La$_3$Nb$_6$Ge$_2$ (lanthanum niobium germanide) (Pna2$_1$) by ML-r2SCAN → predicted energy band gap 0.00 eV
Bi$_2$O$_2$Te (bismuth oxytelluride) (I4/mmm), (112) surface plane by ML-r2SCAN → valence band maximum below the vacuum level 4.52 eV